Rough figures, taken from calculations and perturbed at random

Y(Hf)–C(O) in monoclinic hafnium oxide (P2_1/c) was studied in approximate HSE06, where its binding energy (positive if they attract) (C_O(+4) + Y_Hf(-1) → C_O–Y_Hf(+3)) equals 0.99 eV. Sc(Al)–Be(Al) in 2H-aluminum nitride was studied in approximate HSE06, where its binding energy (positive if they attract) (Be_Al(0) + Sc_Al(0) → Be_Al–Sc_Al(0)) equals -0.14 eV. La(Zr)–Ga(Hf) in HZO (HfZrO4) (Pc) (an ordered alloy) was studied in approximate HSE06 (remark: the host may rearrange around Ga_Hf–La_Zr(0)), where its binding energy (positive if they attract) (Ga_Hf(0) + La_Zr(0) → Ga_Hf–La_Zr(0)) equals 2.18 eV. Te(Si)–Sn(Si) in diamond cubic silicon was studied in approximate HSE06, where its binding energy (positive if they attract) (Fermi level at the valence band's top) equals 0.31 eV.